Surrogate-model predictions for real and hypothetical materials (not calculations)

| Crystal | Symmetry | Functional | Direct absorption onset at α = 10 μm⁻¹ [eV] |
|---|---|---|---|
| Ge₁₀H₁₈O₄ | P-1 | ML-r²SCAN+rVV10 shifted to the HSE06 gap | 4.21 |
| NaAg(NO₃)₂ | P2₁/c | ML-r²SCAN shifted to the HSE06 gap | 5.13 |
| CsGeBrF2 | P21/m | ML-r²SCAN+rVV10 shifted to the HSE06 gap | 4.55 |
| KB3Se5 | P21212 | ML-r²SCAN shifted to the HSE06 gap | 3.68 |
| GaPtSbO₆ | P4₂nm | ML-r²SCAN shifted to the HSE06 gap | 4.18 |
| C4H8NaFN8 | P-1 | ML-r²SCAN+rVV10 shifted to the HSE06 gap | 6.07 |
| Li₃ZnTcF₉ (lithium zinc technetium fluoride) | P-42m | ML-r²SCAN shifted to the HSE06 gap | 7.09 |
| AgBiNiF6 | P-31c | ML-r²SCAN+U shifted to the HSE06 gap | 5.46 |
| BGaVF₆ | P312 | ML-r²SCAN+U shifted to the HSE06 gap | 5.56 |
| CaTl₂MoF₆ (calcium thallium molybdenum fluoride) | Fm-3m | ML-r²SCAN+U shifted to the HSE06 gap | 4.96 |
| Sr₃Bi(BO₃)₃ | R-3 | ML-r²SCAN shifted to the HSE06 gap+SOC | 4.28 |
| La₂Bi₂O₇ (lanthanum bismuth oxide) | Cm | ML-r²SCAN shifted to the HSE06 gap | 2.96 |
| Ba₄Ca₂UMoO₁₂ | P-1 | ML-r²SCAN+rVV10 shifted to the HSE06 gap | 4.39 |
| Na₆NBr₃ | Fm-3m | ML-r²SCAN shifted to the HSE06 gap | 3.86 |
| Ba₁₉O₃₀ (barium oxide) | P-1 | ML-r²SCAN+U shifted to the HSE06 gap | 5.22 |
| GdSb₂AuO₆ | P2/m | ML-r²SCAN shifted to the HSE06 gap | 3.78 |